Estimates, from a fitted model

For each compound: ML-estimated energy gap [eV]; ML-estimated volume modulus [GPa]
RbCdCl0.75Br2.25 = 4.1 20.5
Ag4GeO3 = 1.4 73
Ga(ClO3)3 = 6.7 21.6
Si12GaSe5 = 1.4 42.4
Y2Co2Se2O3 = 1.4 83
Al0.11Ga1.89O3 = 5.1 186
Nd0.9Y0.1S1.95 = 2.0 80
SrS0.7Se0.3 = 4.0 52
AgPS4Sr = 3.1 38.5
La3Pb10Br3O13 = 2.8 35.0
RbCa2(PO3)5 = 7.7 44.8
Cs0.25BaYAg0.75S3 = 2.5 50
NaI0.95Cl0.05 = 5.8 16.7
Cd0.05In0.94Te0.06As0.95 = 0.56 58
La2NiPO6 = 3.5 147
NaHo4NdSe8 = 1.9 62
Ge1.2Bi4Se1.8O12 = 3.3 60
Ho0.8TlBi0.2Te3 = 0.48 31.3
Rb9Er0.6Y12.4S24 = 3.7 46.3
Sr2ZnCu2Te0.1S1.9O2 = 2.6 79
P2S3 = 3.1 13.7
Cd2GeSe4 = 1.8 38.9
Li2Ti2Si4O13 = 4.2 111
La3SiBr4F = 1.0 32.7
Na2Nd2Si0.06Ge2.94O10 = 4.6 100
Er4InAsS9 = 2.1 67
Fe2GeSe4 = 0.58 40.6
NaGd(PS3)2 = 2.9 34.9
SbSeH = 1.5 17.0
Cs3AsS4 = 3.0 15.8
Ba3Dy2As4S16 = 2.5 31.5
Li0.96Zn0.05Ge1.95Ga0.04N3 = 3.8 138